Surrogate-model predictions

compound, symmetry, case, functional, remark, result
zinc blende gallium(III) antimonide, F-43m, vanadium interstitial adjacent to a sodium interstitial, ML-HSE06, shallow levels aren't counted, transition level above valence band (+1/0) 0.66 eV
rutile TiO2, -, Sn_Ti-Fe_i pair, ML-HSE06, shallow levels aren't counted, ε(+1/0) referenced to the valence band edge 3.12 eV
2H-AlN, -, beryllium on the aluminum site paired with strontium at an aluminum site, surrogate HSE06, shallow levels aren't counted, +1/0 ionization level above the VBM 0.73 eV
fluorite CaF2, -, substitutional Re on the Ca sublattice beside a Be_Ca substitution, surrogate HSE06, shallow levels aren't counted, transition level above valence band (+3/+2) 2.82 eV
alpha-Al2O3, -, In on Al's site next to Ti on Al's site, ML-predicted HSE06, shallow levels aren't counted, thermodynamic +1/0 level above the valence band 4.07 eV
alpha-quartz SiO2, P3221, nearest-neighbor pair of Te substituting for O and substitutional P on the Si sublattice, estimated HSE06, shallow levels aren't counted, +2/+1 charge-state transition energy above the VBM 0.46 eV
polar orthorhombic HfO2, -, Ca replacing a Hf atom next to La replacing a Hf atom, ML-predicted HSE06, shallow levels aren't counted, +1/0 thermodynamic level (from VBM) 0.65 eV
hexagonal GaN, -, Cu on the Ga site paired with Ge at a Ga site, ML-predicted HSE06, shallow levels aren't counted, 0/-1 thermodynamic level (from VBM) 1.34 eV
beta-Ga2O3, C2/m, nearest-neighbor pair of a Mo_Ga substitution and molybdenum replacing a gallium atom, ML-estimated HSE06, shallow levels aren't counted, transition level above valence band (+4/+3) 1.51 eV
beta-Si3N4, -, S replacing a N atom beside Ga in place of one Si atom, estimated HSE06, shallow levels aren't counted, 0/-2 charge-state transition energy above the VBM 5.09 eV
Si-I, -, Sb on Si's site next to interstitial Cr, estimated HSE06, shallow levels aren't counted, transition level for +2/+1 relative to the VBM 0.7 eV
monoclinic ZrO2, P21/c, Al on Zr's site next to W on Zr's site, ML-estimated HSE06, shallow levels aren't counted, transition level above valence band (+1/0) 3.26 eV
diamond, -, P on C's site next to Pt on C's site, ML-estimated HSE06, shallow levels aren't counted, +1/0 ionization level above the VBM 1.66 eV
"Hf0.5Zr0.5O2 in hafnia's polar orthorhombic form, with Hf and Zr in alternate (001) planes", -, C_Zr-La_Zr complex, ML-HSE06, shallow levels aren't counted, ε(-3/-5) − E_V 5.02 eV
4H-SiC, -, Ti at a site normally held by C as a nearest neighbour of a single Mg atom replacing Si, estimated HSE06, shallow levels aren't counted, (-1/-2) level measured from the valence band maximum 2.44 eV
wurtzite OZn, -, pair made of a tin-on-zinc substitution and interstitial vanadium, ML-estimated DFT-HSE06, shallow levels aren't counted, (4+/3+) charge transition level above the VBM 1.22 eV
InGaZnO4, P2/m, "complex of Na on the In site and the Ga vacancy, an ordered alloy", estimated HSE06, shallow levels aren't counted, transition level for +1/0 relative to the VBM 0.28 eV
bixbyite In2O3, -, Si on the In sublattice directly beside As on the O sublattice, surrogate HSE06, shallow levels aren't counted, energy of the +2/0 transition above the valence band top 1.84 eV
rutile SnO2, -, Zr substituting for Sn as a nearest neighbour of the Zn_Sn substitutional defect, ML-predicted HSE06, shallow levels aren't counted, energy of the +2/+1 transition above the valence band top 0.04 eV
hexagonal La2O3, -, substitutional Al on the La site immediately neighbouring an interstitial N atom, ML-predicted HSE06, shallow levels aren't counted, transition level above valence band (+5/+3) 0.92 eV
"In0.5Ga0.5As, with In and Ga in alternate (001) planes (the real alloy is mostly random)", -, 1NN complex of the Al_Ga substitutional defect with an interstitial Cl atom, estimated HSE06, shallow levels aren't counted, ε(+1/-1) referenced to the valence band edge 0.42 eV
"SiGe, ordered as zinc blende (the real alloy is random)", -, S occupying one Ge site immediately neighbouring substitutional B on the Si site, ML-estimated HSE06, shallow levels aren't counted, +1/0 ionization level above the VBM 0.92 eV
cubic Sc2O3, Ia-3, Re_Sc-Cl_i complex, ML-predicted HSE06, shallow levels aren't counted, "0/-1 level, VBM-referenced 4.48 eV"
zinc-blende InP, -, As_P-Fe_i complex, ML-estimated HSE06, shallow levels aren't counted, position of the +2/+1 level above the VBM 0.23 eV
bulk hexagonal BN, -, Ge substituting for B beside C substituting for B, ML-estimated HSE06, shallow levels aren't counted, -1/-2 level relative to the VBM 5.38 eV
Si2N2O, Cmc21, substitutional Ga on the N sublattice next to a La atom occupying a Si site, surrogate HSE06, shallow levels aren't counted, E(+1/0) − E_VBM 2.39 eV
rhombohedral perovskite LaAlO3, -, Sn on La's site next to W on Al's site, estimated HSE06, shallow levels aren't counted, +3/+2 level relative to the VBM 3.3 eV
zinc-blende ZnSe, -, substitutional F on the Se site in the first coordination shell of one B atom in place of a host Zn atom, ML-estimated HSE06, shallow levels aren't counted, +2/0 thermodynamic level (from VBM) 1.76 eV
rock-salt MgO, -, nearest-neighbour configuration of substitutional Cu on the Mg site and B at a site normally held by Mg, ML-predicted HSE06, shallow levels aren't counted, position of the +1/0 level above the VBM 3.13 eV
ZrSiO4, I41/amd, complex of K on the Si sublattice and Y at a site normally held by Zr at nearest-neighbour separation, surrogate HSE06, shallow levels aren't counted, transition level above valence band (-2/-3) 2.92 eV
diamond-cubic Ge, Fd-3m, "P on Ge's site next to interstitial vanadium (V, which isn't a vacancy)", surrogate HSE06, shallow levels aren't counted, transition level ε(+2/+1) measured from the VBM 0.26 eV